Surrogate-model predictions

{"compound": "tetragonal TaTe4(100) covered by cubic TiC(100)", "method": "ML-r²SCAN+rVV10", "work of separation W_sep [J/m^2]": 0.54}
{"compound": "CuAu(101) bonded to AlF3(11−20) (rhombohedral trifluoride type)", "method": "ML-r²SCAN+rVV10", "remark": "this method failed a lab check: a work of adhesion's change between two substrates", "work of separation W_sep [J/m^2]": 0.31}